ML estimates

[ML-r2SCAN+rVV10] triclinic O10H8Cu3Cl3N2S (P-1): hole effective mass = 13.0 m_e
[ML-r2SCAN meta-GGA] orthorhombic Li2TePdPb6O15 (Amm2): hole effective mass = 2.87 m_e
[ML-r2SCAN+rVV10] triclinic C9H16B10N2 (P-1): hole effective mass = 11.7 m_e
[ML-r2SCAN meta-GGA] triclinic InPSeS3 (P1): hole effective mass = 1.10 m_e
[ML-r2SCAN+U] triclinic Cu3MnScHfO6 (P-1): hole effective mass = 6.7 m_e
[ML-r2SCAN+rVV10] trigonal ScYCBr2 (P3m1): hole effective mass = 1.65 m_e
[ML-r2SCAN+rVV10] Au2S2 (Immm): hole effective mass = 0.49 m_e
[ML-r2SCAN+rVV10] C14H12O6S3 (C2/c): hole effective mass = 5.9 m_e
[ML-r2SCAN+U] Ho2CoMnO6 (P21/c): hole effective mass = 2.55 m_e
[ML-r2SCAN+U] trigonal TlSrUBr6 (P-31c): hole effective mass = 25.6 m_e
[ML-r2SCAN meta-GGA] monoclinic KZrS2F (P2_1/m): hole effective mass = 0.97 m_e
[ML-r2SCAN meta-GGA] triclinic YHf3Zn3In4N11 (P-1): hole effective mass = 1.06 m_e
[ML-r2SCAN+rVV10] cubic Ga16BiAs17 (P2_13): hole effective mass = 0.55 m_e
[ML-r2SCAN meta-GGA] triclinic NH4AlF4 (P-1): hole effective mass = 10.5 m_e
[ML-r2SCAN+rVV10] orthorhombic C10H12Br6F4O (Fdd2): hole effective mass = 9.1 m_e
[ML-r2SCAN meta-GGA] tetragonal NaBeAsO4 (I-4): hole effective mass = 5.6 m_e
[ML-r2SCAN+U] CsBi2InF8 (P-1): hole effective mass = 3.8 m_e
[ML-r2SCAN+rVV10] cubic SrY2Se4 (Fd-3m): hole effective mass = 1.17 m_e
[ML-r2SCAN+rVV10] C12H17N3O3 (P-1): hole effective mass = 9.4 m_e
[ML-r2SCAN+U] BiFeIn2O6 (P-1): hole effective mass = 3.5 m_e
[ML-r2SCAN+U] trigonal Li3MnNb3O7 (P3m1): hole effective mass = 1.84 m_e
[ML-r2SCAN meta-GGA] monoclinic BaSr2WO6 (P2_1/c): hole effective mass = 5.9 m_e
[ML-r2SCAN+rVV10] tetragonal Y6HfSc2S14 (P-4m2): hole effective mass = 0.90 m_e
[ML-r2SCAN+rVV10] triclinic C12H8BrFN2O4 (P-1): hole effective mass = 7.9 m_e
[ML-r2SCAN+rVV10] C7H8F2O (P21): hole effective mass = 9.1 m_e
[ML-r2SCAN+rVV10] monoclinic ordered Sn0.5Ge0.5Se3 (Cc): hole effective mass = 1.60 m_e
[ML-r2SCAN+rVV10] monoclinic C10H8N2O4 (C2/c): hole effective mass = 6.4 m_e
[ML-r2SCAN+rVV10] monoclinic B3H9SBr (P2_1/m): hole effective mass = 5.3 m_e
[ML-r2SCAN meta-GGA] monoclinic La2CrPS4O2 (P2/m): hole effective mass = 2.05 m_e
[ML-r2SCAN+rVV10] trigonal Ra3P2S8 (P-3m1): hole effective mass = 0.97 m_e
[ML-r2SCAN+rVV10] monoclinic GaSbO4 (P2_1/c): hole effective mass = 1.75 m_e
[ML-r2SCAN+rVV10] monoclinic Ga7As3O18 (P2/m): hole effective mass = 4.3 m_e